Machine-learning estimates for real and hypothetical materials (not calculations):

At the ML-r2SCAN level, Ag2HgC2O6 [R-3, rhombohedral] shows a shear modulus of 12.7 GPa.
At the ML-r2SCAN level, titanium monosulfide on zinc telluride (001) shows an interfacial energy of 0.62 J m-2.